Every entry in this file is a machine-learned estimate of what the listed functional would return, not a calculated or measured result. Some random noise has been added.

The short answer is that the ML-estimated HSE06 defect-defect binding energy for SiGe (F-43m) containing interstitial Al and the Nb_i defect as nearest neighbours (remark: all defects neutral) is about 1.4 eV.
What does ML-estimated HSE06 give for the incremental binding energy (separate cluster and interstitial minus the combined complex, all neutral) of a complex of one vacancy and three Se on adjoining lattice sites in Si (Fd-3m) with interstitial Ta attached? about 1.4 eV.
For substitutional B directly beside a single vanadium interstitial in silicon, we find the ML-estimated HSE06 neutral binding energy (referenced to the two isolated neutral defects, positive if pairing is favoured) to be 1.8 eV.
Our ML-estimated HSE06 estimate of the binding energy (energy released when two neutral defects form a neutral pair) for the 1NN complex of one Li atom in place of a host Ge atom with Hf substituting for Ge in Ge is 2.5 eV.
This section concerns an extra Cr atom between lattice sites as a nearest neighbour of substitutional Au on the Ge site in Ge, whose binding energy (separated minus paired, all defects neutral) in ML-estimated HSE06 is 1.7 eV.
System: one Nb atom in an interstitial position immediately neighbouring Mn substituting for Ge in Ge; functional: ML-estimated HSE06; binding energy (separated minus paired, all defects neutral): about 2.6 eV.
ML-estimated HSE06 puts the defect binding energy (pair and separate parts all uncharged, positive means bound) for Ge (Fd-3m) with a single Cu atom replacing Ge sitting right next to one Cl atom in an interstitial position at 0.98 eV.
The ML-estimated HSE06 number for the pairwise binding energy of the Au-on-Si substitution directly beside the Co_i defect in SiGe, ordered as zinc blende (the real alloy is random) (remark: all defects neutral) is 1.3 eV.
If ML-estimated HSE06 is used for Se on the Si sublattice immediately neighbouring an extra Cr atom between lattice sites in SiGe (F-43m), the resulting pair dissociation energy (energy needed to split the neutral pair into isolated neutral defects) is about 0.4 eV.
Evaluating the binding energy (cost of moving the two defects far apart, all species neutral) for one Fe atom in an interstitial position adjacent to Ru at a site normally held by Si in silicon with ML-estimated HSE06 gives 1.55 eV.
We consider a complex of one vacancy and three S and one Se on adjoining lattice sites in Ge (Fd-3m), for which the ML-estimated HSE06 vacancy-dopant cluster binding energy (amount by which the neutral cluster lies below all its isolated neutral parts) is about 8.62 eV.
For interstitial Mn and Nb on the Si sublattice side by side in Si, the binding energy (separated minus paired, all defects neutral) expected from ML-estimated HSE06 is about 1.2 eV.
The stepwise interstitial binding energy that ML-estimated HSE06 assigns to the Al_i defect trapped by a single SnV defect in Ge (remark: all defects neutral) is 4.6 eV.
The table lists the ML-estimated HSE06 neutral-interstitial binding energy for the complex formed when the Hf interstitial joins a cluster of four As substituted next to a vacancy in Si as 1.77 eV.
ML-estimated HSE06 | Mg occupying one Si site paired with Sr on a host lattice site at nearest-neighbour distance in Si (Fd-3m) (remark: all defects neutral) | pair binding energy | 2.2 eV
Here the stepwise interstitial binding energy for a vacancy whose nearest neighbours include one Te in Ge with S at an interstitial site attached (remark: all defects neutral) is given by ML-estimated HSE06 as 2.7 eV.
